formula	symmetry	case	method	remark	result
AlSb–In0.1875Al0.75Ga0.0625As0.25Sb0.75 heterointerface (substrate: GaSb(110))	-	-	ML-HSE06+SOC	this method failed a lab check	electron barrier from AlSb into In0.1875Al0.75Ga0.0625As0.25Sb0.75 -0.05 eV
1L-BiOI/NbN(100)	-	-	ML-r²SCAN+rVV10 with HSE06 band edges	this method failed a lab check	Schottky barrier height for electrons -0.77 eV
Ni30Co36P18Al16 amorphous alloy	-	-	ML-DFT (r2SCAN)	a learned potential made the glass	ΔE_f -0.30 eV/atom
PbSnP4N8	R-3	-	ML-DFT (r2SCAN)	-	static dielectric constant ε_0 25.3
PrAsS3	Pnma	-	ML-DFT (r2SCAN)	-	hole eff. mass 0.82 m0
C10H14MnO12	C2/c	-	ML-r²SCAN+U+rVV10	-	CBM effective mass 5.2 m0
Tl2Mn3F8	C2/m	-	ML-r²SCAN+U and HSE06	-	electronic part of the relative permittivity (ε_el) 2.50
Co2Ge3Te3	R-3	F on Te's site	ML-r²SCAN with HSE06 band edges	further charges may be stable	(+/0) charge transition level above the VBM 0.75 eV
1L-MoSe2/TiN(100)	-	-	ML-r²SCAN+rVV10 with HSE06 band edges	this method failed a lab check	Schottky barrier height for electrons 0.21 eV
Y2ZnTiO6	P2_1/c	at T = 300 K	ML-DFT (r2SCAN)	-	isotopically pure κ_ph 3.9 W/m·K
1L-phosphorene/Bi(0001)	-	-	ML-r²SCAN+rVV10 with HSE06 band edges	this method failed a lab check	Schottky barrier height for electrons 0.48 eV
Cs2KTlTe4O14(101) surface	P-1	from the bulk band edges	ML-hybrid DFT (HSE06)	-	ionization potential (IP) 6.73 eV
IrSiS	P2_1/c	Br atom occupying a S lattice site, at the chemical potential limit most favorable to the defect	ML-r²SCAN with HSE06 band edges	further charges may be stable	defect formation energy with E_F halfway between the VBM and CBM 2.15 eV
Ti2Co6C(331) surface	Fm-3m	-	ML-DFT (r2SCAN)	-	workfunction 4.38 eV
BaPdP2	Amm2	-	ML-DFT (r2SCAN)	-	plasma energy ħω_p (r2SCAN) 3.32 eV
R-3m NaInS2(10-14)/P4_2/mnm TiO2(100) heterostructure	-	-	ML-r²SCAN+rVV10 with HSE06 band edges	-	hole barrier from NaInS2 into TiO2 1.87 eV
TiPt3 on BeTe(001)	-	-	ML-DFT (r2SCAN)	-	interface energy E_int 0.97 J/m²
Sc3Si5/4H-SiC(0001) metal-semiconductor junction	-	-	ML-DFT (r2SCAN)	-	interface energy E_int 1.32 J/m²
KFeW2O8	P-3m1	-	ML-r²SCAN+U	-	CBM effective mass 4.8 m0
Ba2Bi2O5	Pnma	(100) surface, from the bulk band edges	ML-hybrid DFT (HSE06)	-	ionization potential (IP) 5.53 eV
LaCu6Al6	Immm	-	ML-DFT (r2SCAN)	-	unscreened plasma frequency 4.91 eV
amorphous Ti87Bi13 oxide	-	-	ML-r²SCAN+rVV10	a learned potential made the glass	ΔE_f -3.09 eV/atom
NiLaTeO6	P4_2nm	-	ML-r²SCAN+U	-	K_0 140 GPa
Al5As3S3	P3m1	-	ML-r²SCAN+rVV10	-	formation energy per atom -0.83 eV/atom